1. SbSi2C3 (Imm2, No. 44), temperature: 300: ML-DFT (r2SCAN) Tr(κL)/3 of the isotopically pure material at 300 K (BTE, r2SCAN functional) 92 W/m·K
2. Pt2NiSnO6 (P21/c, No. 14): ML-r²SCAN+U and HSE06 electronic part of the relative permittivity (εel) 6.84
3. Hf3Au2Zn4 (C2/m, No. 12): ML-DFT (r2SCAN) bulk modulus B0 134 GPa
4. Y2In/ZnTe(001) metal-semiconductor junction: ML-DFT (r2SCAN) interfacial energy σ -1.12 J/m^2